Sc4Ag3Zn (space group P4/mmm) was studied in ML-r2SCAN, where its plasma frequency equals 4.54 eV. Within ML-r2SCAN, HfZrMoPd (space group P4mm, #99) is found to have a plasma frequency of 4.49 eV. GaGeSb (space group P-3m1, #164) was studied in ML-r²SCAN+rVV10, where its plasma frequency equals 1.07 eV. Within ML-r2SCAN, palladium(II) selenide (PdSe) (space group R3m, #160) is found to have a plasma frequency of 3.04 eV. La4ScPt (space group C2/m, #12) was studied in ML-r2SCAN, where its plasma frequency equals 2.86 eV. Nd6Br2O6F (space group P3m1) was studied in ML-r2SCAN, where its plasma frequency equals 1.88 eV. Within ML-r2SCAN, Si2RhZn (space group Cmmm, #65) is found to have a plasma frequency of 5.08 eV. EuY2Si2 (space group P4/nmm) was studied in ML-r2SCAN, where its plasma frequency equals 1.44 eV. Within ML-r2SCAN, Ba3Si5Pd9Pt10 (space group Fmmm, #69) is found to have a plasma frequency of 2.84 eV. Within ML-r2SCAN, Y6Mg5Sn (space group Immm, #71) is found to have a plasma frequency of 2.50 eV. Lu8C3O (space group R-3m) was studied in ML-r²SCAN+rVV10, where its plasma frequency equals 2.49 eV. Within ML-r2SCAN, LiMn4Ir2Pt5 (space group P4/mmm) is found to have a plasma frequency of 3.61 eV.